Estimated by a model fitted to DFT

ZrGe₂(021) deposited on MnSb(10-10) / ML-predicted r²SCAN+rVV10 / work of separation: 1.55 J/m²
SrWO₄(001) deposited on K₂MgH₄(001) / ML-predicted r²SCAN+rVV10 / work of separation: 0.47 J/m²
K₂Te(110) deposited on AlInP₂(100) [zincblende (110)] / ML-predicted r²SCAN+rVV10 / work of separation: 0.62 J/m²
PrCd(111) deposited on Al₂TiO₅(010) / ML-predicted r²SCAN+rVV10 (remark: this method failed a lab check: work of separation) / work of separation: 1.28 J/m²
ZrSi(001) deposited on LaBO₃(011) / ML-predicted r²SCAN+rVV10 (remark: this method failed a lab check: work of separation) / work of separation: 1.29 J/m²
Sr₃GeO(100) deposited on BaMgF₄(010) / ML-predicted r²SCAN+rVV10 / work of separation: 0.7 J/m²
P-43m Cu3TaS4(110) on P63mc GaN(11-20) / ML-predicted r²SCAN+rVV10 / work of separation: 0.87 J/m²
Rh(111) on Si-ended Ti3SiC2(0001) (312 MAX structure) / ML-predicted r²SCAN+rVV10 (remark: this method has passed no lab check, and failed one on pairs that react) / work of separation: 5.24 J/m²
InOF(101) deposited on AlNbO₄(110) / ML-predicted r²SCAN+rVV10 / work of separation: 1.16 J/m²
Ni₃P(110) deposited on NiSb₂(010) / ML-predicted r²SCAN+rVV10 / work of separation: 1.68 J/m²
Pm-3m NiAl(111) on P21/m Zn3Mo2O9(001) / ML-predicted r²SCAN+rVV10 (remark: this method failed a lab check: work of separation) / work of separation: 1.82 J/m²
MgF₂(100) deposited on RbPrSe₂(0001) / ML-predicted r²SCAN+rVV10 / work of separation: 0.21 J/m²
Nb₂C(0001) (anti-CdI2 structure) with a Ni(111) overlayer / ML-predicted r²SCAN+rVV10 (remark: this method has passed no lab check, and failed one on pairs that react) / work of separation: 5.29 J/m²
Cu₃TaSe₄(100) deposited on tetragonal HfO₂(001) / ML-predicted r²SCAN+rVV10 / work of separation: 0.59 J/m²
Pt(111) deposited on Te₂O₅(10-1) / ML-predicted r²SCAN+rVV10 (remark: this method failed a lab check: work of separation) / work of separation: 1.5 J/m²
TaN(10-11) (P-62m) deposited on Hf₃Ge₂(110) / ML-predicted r²SCAN+rVV10 / work of separation: 3.49 J/m²